Surrogate-model predictions

| Crystal | Space group | System | Method | Result |
|---|---|---|---|---|
| HfZrO4 | Pc | Ge_Zr substitutional defect as a nearest neighbour of a single Mn atom replacing Hf, an ordered alloy | ML-HSE06 | complex binding energy, Ge_Zr(0) + Mn_Hf(+1) → Ge_Zr–Mn_Hf(+1) 0.28 eV |
| wurtzite ZnO | P63mc | B on Zn's site next to In on Zn's site | estimated HSE06 | binding energy (positive if they attract) (Fermi level at the conduction band's bottom) -0.36 eV |
| zinc-blende ZnSe | - | Al_Zn-Y_Zn pair | estimated HSE06 | charge-neutral pair binding energy -0.27 eV |
| wurtzite BeO | - | C_i interstitial beside substitutional C on the O sublattice | ML-estimated HSE06 | defect-pair binding energy for C_O(+1) + C_i(+2) → C_O–C_i(+3) 3.38 eV |
| wurtzite GaN | - | single Ga vacancy and interstitial Na on neighbouring sites | ML-HSE06 | complex binding energy for total charge -1 2.48 eV |
| h-BN | - | potassium atom at an interstitial site beside interstitial potassium | ML-HSE06 | binding energy with pair and constituents neutral 2.5 eV |
| rutile TiO2 | - | C_O substitution next to a C atom at an interstitial site | ML-estimated HSE06 | neutral binding energy 2.33 eV |
| GaSb-I | - | H interstitial directly beside Re substituting for Ga | ML-predicted HSE06 | neutral complex dissociation energy 0.87 eV |
| 4H-SiC | - | Si vacancy paired with Fe at a site normally held by Si at nearest-neighbour distance | ML-predicted HSE06 | charge-conserving binding energy for Fe_Si(-1) + v_Si(0) → Fe_Si–v_Si(-1) 0.57 eV |
| crystalline InGaZnO4, with Ga and Zn ordered in rows | - | nearest-neighbour configuration of Se on the O sublattice and the Ta_In substitutional defect | ML-HSE06 | binding energy (positive if they attract) (between neutral defects) -0.06 eV |
| monoclinic ZrO2 | - | complex of Si on the O site and a Cl atom at an interstitial site | ML-predicted HSE06 | reaction energy gain for Si_O(+3) + Cl_i(0) → Si_O–Cl_i(+3) 1.59 eV |
| rock-salt MgO | - | interstitial K immediately neighbouring interstitial Fe | surrogate HSE06 | pair binding energy (Fe_i(0) + K_i(+1) → Fe_i–K_i(+1)) 0.2 eV |
| Si2N2O | Cmc21 | nearest-neighbour configuration of Ga on the N sublattice and W substituting for Si | ML-estimated HSE06 | neutral-state association energy 1.8 eV |
| diamond | - | Si occupying one C site as a nearest neighbour of interstitial Li | surrogate HSE06 | neutral-state association energy 0.49 eV |
| ferroelectric orthorhombic HfO2 | - | Sc-on-Hf substitution next to substitutional W on the Hf site | ML-HSE06 | binding energy associated with Sc_Hf(-1) + W_Hf(+1) → Sc_Hf–W_Hf(0) 0.28 eV |
| ZnTe | F-43m | Cd_Zn-Sn_Zn pair | ML-predicted HSE06 | binding energy of the complex formed via Cd_Zn(0) + Sn_Zn(0) → Cd_Zn–Sn_Zn(0) 0.12 eV |